Machine-learning estimates, not calculations

I4/mmm Pt2Si(112) on Pbca PdSe2(001) by estimated r2SCAN+rVV10 (remark: this method failed a lab check: work of separation) -> work of separation 1.1 J/m²
P-4m2 CdZnTe2(100) [zincblende (110)] on F-43m InAs(110) by estimated r2SCAN+rVV10 -> work of separation 1.1 J/m²